{"formula": "BaSnO3/LaScO3 on AgTa0.75Nb0.25O3(001)", "xc": "an ML model of a dielectric-dependent hybrid + spin-orbit coupling", "remark": "this method failed a lab check", "valence band discontinuity ΔEv (positive if higher in BaSnO3) [eV]": -0.79}
{"formula": "AgSbO3/PbGeO3 on SrTiO3(001)", "xc": "an ML model of a dielectric-dependent hybrid + spin-orbit coupling", "remark": "this method failed a lab check", "valence band discontinuity ΔEv (positive if higher in AgSbO3) [eV]": -0.19}